# ML estimates for real and hypothetical materials (not first-principles results)

## Y₄Cu₂O₇(301̄) surface [C2/m, #12]
ML-r2SCAN meta-GGA results
ionization potential (IP): 4.8 eV

## Zn₃Se₂S(112̄0) surface [P3m1, #156]
ML-r²SCAN+rVV10 results
ionization potential (IP): 6.1 eV

## K₂CeCl₈(100) surface [C2/m, #12]
ML-r²SCAN+rVV10 results
ionization potential (IP): 7.2 eV

## NaZn₂AlSe₄(102) surface [I4̄2m, #121]
ML-r2SCAN meta-GGA results
ionization potential (IP): 5.7 eV

## BaBi₂O₄(100) surface [C2/m, #12]
ML-r2SCAN meta-GGA results
ionization potential (IP): 4.8 eV

## C₇H₈AgN₅O₃(023̄) surface [P1̄, #2]
ML-r²SCAN+rVV10 results
ionization potential (IP): 5.6 eV

## Li₂CdSiS₄(101) surface [I4̄2m, #121]
ML-r2SCAN meta-GGA results
ionization potential (IP): 5.9 eV

## ScAgF₄(100) surface [P2₁/m, #11]
ML-r²SCAN+rVV10 results
ionization potential (IP): 6.3 eV